# Machine-learning estimates for possibly hypothetical materials (not calculations)

1. PtSb on InP(001): ML-r2SCAN interfacial energy 0.57 J/m^2
2. RhBi2/Ge(110) contact: ML-r2SCAN interfacial energy 0.53 J/m^2
3. HfRh on Cd2SeTe(001): ML-r2SCAN interfacial energy 0.20 J/m^2
4. Ni3Sn4 on Si(110): ML-r2SCAN interfacial energy 0.65 J/m^2
5. Mg5Ga2/InP(100) contact: ML-r2SCAN interfacial energy -0.01 J/m^2
6. Ta5B6/SiGe(100) contact: ML-r2SCAN interfacial energy 1.70 J/m^2
7. Nb3Ir/β-Ga2O3(100) contact: ML-r2SCAN interfacial energy -0.26 J/m^2
8. RuSb/4H-SiC(000-1) contact: ML-r2SCAN interfacial energy 1.23 J/m^2
9. Hf5Si3/AlN(10-10) contact: ML-r2SCAN interfacial energy 2.07 J/m^2
10. Pt3In on InGaP2(110): ML-r2SCAN interfacial energy 0.01 J/m^2
11. Ni3Sn4/InAlP2(001) contact: ML-r2SCAN interfacial energy 0.82 J/m^2
12. V3Ge/c-BN(110) contact: ML-r2SCAN interfacial energy 3.35 J/m^2